# Approximate values from a learned model for real and hypothetical materials

[ML-r2SCAN] Ga3BaKTe2Se5 (P63/mmc): shear elastic modulus = 12.1 GPa
[ML-r2SCAN+rVV10] CuZn(110) contact to 1L-GaSe: unrelaxed separation energy per unit area = 0.35 J/m²
[ML-r2SCAN+rVV10] amorphous Zn41Ge34Co25 oxide (remark: a learned potential made the glass): elastic modulus = 83 GPa
[ML-HSEsol] platinum thorium oxide (Pt2ThO4) (I41/a): ε_inf = 6.71
[ML-r2SCAN] intermetallic Cu2Ni3 (C2/c): plasma energy ħω_p = 5.26 eV
[an ML model of a dielectric-dependent hybrid+SOC] BaHf0.75Ti0.25O3/LaLuO3, strained to NdScO3 (001) (remark: this method failed a lab check): VBO (BaHf0.75Ti0.25O3 − LaLuO3) = -0.67 eV
[ML-HSE06+SOC] CdS0.375Se0.25Te0.375/AlAs0.5P0.5, strained to In0.125Ga0.875P (001) (remark: this method failed a lab check): VBO (CdS0.375Se0.25Te0.375 − AlAs0.5P0.5) = 0.59 eV
[ML-r2SCAN] amorphous Co-Y-Fe-Zr (12 at.% Y, 11 at.% Fe and 7 at.% Zr, balance Co) (remark: a learned potential made the glass): volumetric mass density = 7.64 g/cm^3
[ML-r2SCAN+rVV10] CH2N4O (P41212): valence-band hole effective mass = 8.9 mₑ
[ML-r2SCAN+U] NiSbAlO5 (C2/c): valence-band hole effective mass = 3.9 mₑ
[ML-r2SCAN+U] Lu4GeW3O14 (R-3): E_f = -2.90 eV atom⁻¹
[ML-r2SCAN] wolfram (W) (Pm-3n), dilute Mn impurity: solution energy referenced to the solute's elemental chemical potential = 0.48 eV
[ML-r2SCAN] manganese americium carbide (MnAm2C3) (Immm), (1 0 1)-oriented surface: γ_surf = 1.45 J/m²
[ML-r2SCAN with HSE06 band edges] Mg3SeTe2 (Immm), chlorine dopant on a tellurium site (Cl_Te) (remark: further charges may be stable): (1+/0) thermodynamic transition level above the valence band edge = 1.64 eV
[an ML model of a dielectric-dependent hybrid+SOC] AgNbO3/KNbO3, strained to LSAT (001) (remark: this method failed a lab check): CBO (KNbO3 − AgNbO3) = -0.05 eV
[ML-r2SCAN+rVV10] antifluorite Li2O(111)/cubic GaP(110) interface (remark: this method failed a lab check): work of separation = 0.33 J/m²
[ML-r2SCAN] amorphous SiO2/HfO2 with an oxide layer of 75% W and 25% Mo (remark: a learned potential made the glass; this method failed a lab check; the HfO2 is largely crystalline): threshold-voltage change (ΔV_TH) = -0.211 V
[ML-r2SCAN+rVV10] lead scandium hafnium sulfide (PbSc2HfS6) (C2/m), neutral sulfur vacancy defect (Vac_S), S-rich: E_form = 3.91 eV
[ML-HSE06+SOC] In0.5Ga0.5As/In0.3125Ga0.6875As0.75Sb0.25, strained to InP (001) (remark: this method failed a lab check): VBO (In0.5Ga0.5As − In0.3125Ga0.6875As0.75Sb0.25) = -0.27 eV
[ML-r2SCAN+rVV10] rutile-type TiO2(100) with a Zr(0001) overlayer (remark: this method failed a lab check): work of separation = 2.82 J/m²
[ML-HSE06] magnesium platinum oxide (Mg4PtO6) (R-3c), (01-12)-oriented surface, from the bulk band edges: IP = 5.55 eV
[ML-r2SCAN] Ta3Mn2B4W4 (C2/m): plasma energy ħω_p = 2.76 eV
[ML-BEEF-vdW, on RPBE's structures] Zr32BC24N7 (Pmmm), (001) surface: OH adsorption energy (BEEF-vdW) = -0.79 eV
[ML-r2SCAN with hybrid band edges] amorphous Al0.6Ta0.4O1.9 on SiGe3 (remark: a learned potential made the glass; this method failed a lab check): conduction-edge offset (Al0.6Ta0.4O1.9 minus SiGe3) = 1.85 eV
[ML-r2SCAN+rVV10] amorphous Te65Ta21Se10Al4 oxide (remark: a learned potential made the glass): elastic modulus = 55 GPa
[ML-r2SCAN] HfSiO4 with a BaSi3 overlayer (remark: a learned potential made the glass): unrelaxed interfacial separation energy per unit area = 1.32 J/m²
[ML-r2SCAN] amorphous Sb-Se-Ge (39 at.% Se and 15 at.% Ge, balance Sb) (remark: a learned potential made the glass): low-frequency dielectric constant = 29.6
[ML-DD-RSH-CAM] SrSiAsP (Cc), niobium dopant on a silicon site (Nb_Si) (remark: further charges may be stable): (1+/0) thermodynamic transition level above the valence band edge = 0.62 eV
[ML-r2SCAN+rVV10 with HSE06 band edges] P-6m2 MoP(0001) on R-3m LaCuO2(01-12) (remark: this method failed a lab check): Schottky barrier Φ_n = 1.37 eV
[ML-r2SCAN+rVV10] amorphous Te-Ge-Sb (23 at.% Ge and 16 at.% Sb, balance Te) (remark: a learned potential made the glass): elastic modulus = 22.5 GPa
[an ML model of the study of adsorption in HSE06+D4 (starting from r2SCAN's structures)] cubic dicalcium silicide(2 1 0) surface: sulfur adsorption energy E_ads at the HSE06-D4 level = -2.46 eV
[ML-r2SCAN] MoHoO4Br(1 0 0) surface (P-1): γ_surf = 0.40 J/m²